# Predictions of a model fitted to DFT for real and hypothetical materials

At the ML-r²SCAN level, SrY9Mg2Bi2Se10 in Pm-3m, #221 shows a Poisson coefficient of 0.264.